Estimates for ideal, clean interfaces

CeO2(110) (fluorite structure)–TiAl(101) interface | ML-r2SCAN+rVV10 (remark: this method failed a lab check: a work of adhesion's change between two substrates) | work of separation: 2.3 J/m²
RuAl(110) on CoSi2(110) (fluorite structure) | ML-r2SCAN+rVV10 (remark: this method has passed no lab check, and failed one on pairs that react) | work of separation: 4.2 J/m²
InGaO3(0001) on top of SiS2(100) | ML-r2SCAN+rVV10 | work of separation: 0.2 J/m²
YPO4(100) (zircon structure)–Al(111) interface | ML-r2SCAN+rVV10 (remark: this method failed a lab check: a work of adhesion's change between two substrates) | work of separation: 0.6 J/m²
ZrTe(11-20) on top of SrPd2(100) | ML-r2SCAN+rVV10 | work of separation: 1.8 J/m²
Ta2N(0001) on top of Os(0001) | ML-r2SCAN+rVV10 | work of separation: 6.5 J/m²
Fe(100) on top of LaOCl(001) | ML-r2SCAN+rVV10 (remark: this method failed a lab check: work of separation) | work of separation: 0.6 J/m²
P6/mmm VB2(10-11) on P4/mmm FePt(100) | ML-r2SCAN+rVV10 | work of separation: 4.4 J/m²
Cu2HgGeS4(103) on top of Si2N2O(100) | ML-r2SCAN+rVV10 | work of separation: 1.7 J/m²
P6222 TaGe2(10-10) on P63/mmc Tc(10-11) | ML-r2SCAN+rVV10 | work of separation: 4.4 J/m²
YPt3(111) on top of AlInP2(100) [zincblende (110)] | ML-r2SCAN+rVV10 (remark: this method failed a lab check: work of separation) | work of separation: 2.2 J/m²
body-centered cubic W(110) on top of Bi2Te2Se(0001) | ML-r2SCAN+rVV10 (remark: this method failed a lab check: work of separation) | work of separation: 1.6 J/m²
LuMg(110) on top of Ta2N(10-10) | ML-r2SCAN+rVV10 | work of separation: 3.4 J/m²
Pnma NiGe(001) on P42/nmc HfO2(100) | ML-r2SCAN+rVV10 (remark: this method failed a lab check: work of separation) | work of separation: 1.5 J/m²
ScNi2(100) on top of ZnF2(100) | ML-r2SCAN+rVV10 (remark: this method failed a lab check: work of separation) | work of separation: 3.2 J/m²
LiO(11-20) on top of trigonal Si3N4(10-10) | ML-r2SCAN+rVV10 | work of separation: 2.9 J/m²